{"compound": "monolayer MoSSe (Se side down) on NbSe2", "method": "ML-r2SCAN+rVV10 with HSE06 band edges", "remark": "this method failed a lab check", "electron barrier [eV]": 1.73}
{"compound": "amorphous Nb57Y21Hf15Zr7 oxide", "method": "ML-r2SCAN with HSE06's shift", "remark": "a learned potential made the glass; this method failed a lab check", "estimated Tauc gap [eV]": 4.35}
{"compound": "Rh(111)/Hf-terminated SrHfO₃(101) interface", "method": "ML-r2SCAN+rVV10", "remark": "this method failed a lab check", "work of separation [J/m²]": 1.65}
{"compound": "tetragonal hafnium titanate(110)", "space_group": "I4₁md", "system": "from the bulk band edges", "method": "ML-DFT-r2SCAN", "ionization energy [eV]": 7.65}
{"compound": "orthorhombic AlScGeO₅", "space_group": "Pnma", "method": "ML-DFT-HSE06", "estimated band gap [eV]": 5.87}
{"compound": "triclinic NbTa₂Pa₃Rb₂O₁₆", "space_group": "P1̄", "method": "ML-DFT-r2SCAN", "static dielectric constant": 22.9}
{"compound": "cubic Al₂Mo(310)", "space_group": "Fd3̄m", "method": "ML-DFT-r2SCAN", "work function [eV]": 4.32}
{"compound": "trigonal Tc₂YbO₈", "space_group": "P3̄m1", "system": "O vacancy migration, path: the easiest", "method": "ML-r2SCAN+rVV10 on a learned potential's paths", "migration barrier [eV]": 0.88}